Surrogate-model predictions

zinc-blende BAs, nearest-neighbor pair of a F_As substitution and Ag replacing a B atom
functional: ML-estimated HSE06
binding energy of the neutral pair: 3.42 eV

zinc-blende ZnS, nearest-neighbour configuration of an interstitial N atom and the Ag-on-Zn substitution
functional: ML-HSE06
pair binding energy at total charge -2: -0.37 eV